Machine-learning estimates, not calculations

* cubic ScAl₃(110) on top of tetragonal V₃S(110): ML-estimated r2SCAN+rVV10 work of separation W_sep 2.52 J/m²
* cubic ZrW₂(110) on top of orthorhombic ZnSiN₂(010): ML-estimated r2SCAN+rVV10 (remark: this method failed a lab check: work of separation) work of separation W_sep 3.14 J/m²
* R-3m PdCoO2(0001) on Pm-3m SrMg(100): ML-estimated r2SCAN+rVV10 work of separation W_sep 4.35 J/m²
* cubic NbN(100) on top of tetragonal Gd₂BiO₂(001): ML-estimated r2SCAN+rVV10 work of separation W_sep 2.04 J/m²